Task: estimate the ML-r2SCAN meta-GGA result for Ba3TiNb4O15 (space group Pc).
Answer: ε_inf 5.07

Task: estimate the ML-r2SCAN meta-GGA result for HC(NH2)2CdI3 (space group Amm2).
Answer: me* 0.39 m0

Task: estimate the ML-r2SCAN with HSE06's shift result for hafnium tantalum oxide glass (Ta/(Hf+Ta) = 0.24) (remark: a learned potential made the glass; this method failed a lab check).
Answer: predicted Tauc band gap 4.97 eV

Q: What does ML-r2SCAN meta-GGA give for the (131) surface of Ga3Si5Ni30Ge2 (space group Cmmm)?
A: The E_surf is 2.09 J m⁻².

Task: estimate the ML-r2SCAN meta-GGA result for N-doped Pd at 850 K.
Answer: free energy of solute segregation to grain boundaries -0.32 eV

Task: estimate the ML-r2SCAN meta-GGA result for the (114) surface of Mg2Al4Zn3Cu (space group I4/mmm).
Answer: E_surf 0.97 J m⁻²

Q: What does ML-r2SCAN meta-GGA give for Mg/Nb site exchange in Mg4Nb4Al2Sn2O21 (space group P21) (charge: 0)?
A: The site-exchange energy for two neighboring atoms is 0.77 eV.

Q: What does ML-r2SCAN meta-GGA give for a TaMo gate electrode on amorphous Al2O3 (remark: a learned potential made the glass)?
A: The work of separation with slabs frozen at the interface geometry is 2.64 J m⁻².

Task: estimate the ML-r2SCAN meta-GGA result for Al31NbO48 (space group R3).
Answer: bulk modulus 250 GPa

Q: What does ML-HSE06 + SOC give for the InxGa1−xAs (x = 0.6875)/In0.125Ga0.875As0.4375Sb0.5625 interface, pseudomorphic on InP(001) (remark: this method failed a lab check)?
A: The conduction band offset (second layer relative to the first layer) is 0.54 eV.

Q: What does ML-r2SCAN+rVV10 give for amorphous Sn61Zn27Ga12 oxide (remark: a learned potential made the glass)?
A: The material density is 6.28 g cm⁻³.

Task: estimate the ML-r2SCAN+rVV10 result for Co (0001)/Si-terminated W5Si3-type W5Si3 (110) (remark: this method failed a lab check).
Answer: work of interfacial separation per unit area 3.79 J m⁻²